Formula, Theory, Interface energy [J/m²]
Ti3SiC2 on Ga2AsP(001), ML-DFT-r2SCAN, -0.86
Ti2AlC on BAs(001), ML-DFT-r2SCAN, -0.06
Ge(111) covered by YZn3, ML-DFT-r2SCAN, 0.19
InAlAs2(001) covered by CrB, ML-DFT-r2SCAN, 2.18
Nb2Se on SiGe(001), ML-DFT-r2SCAN, 0.59
Bi on CdS(0001), ML-DFT-r2SCAN, 0.47
GaP(110) covered by VGe2, ML-DFT-r2SCAN, 1.05
"Si(100) covered by Mg5Ga2, with H segregated at the interface", ML-DFT-r2SCAN, 0.65
NbB on BeTe(001), ML-DFT-r2SCAN, 1.82
3C-SiC(100) covered by Ru2B3, ML-DFT-r2SCAN, 1.59
ScNiGa2 on ZnTe(110), ML-DFT-r2SCAN, 0.52
Y3Si5 on 4H-SiC(000-1), ML-DFT-r2SCAN, 1.61